Rough figures, taken from calculations and perturbed at random

A V(O)-La(Hf) pair in orthorhombic hafnia in Pca21, no. 29 was studied in approximate HSE06, where its transition level above valence band (0/-1) equals 4.83 eV.